# ML estimates for real and hypothetical materials (not first-principles results)

Compound	Theory	Remark	Result
palladium (111)/potassium chloride (110)	ML-r2SCAN+rVV10	this method failed a lab check	interfacial work of separation 0.61 J/m^2
interface of AlxGa1−xN (x = 0.4375) with In0.3125Al0.4375Ga0.25N, (0001) orientation, at the in-plane lattice constant of AlN	ML-HSE06 + SOC	this method failed a lab check	Ec(In0.3125Al0.4375Ga0.25N) - Ec(Al0.4375Ga0.5625N) -1.03 eV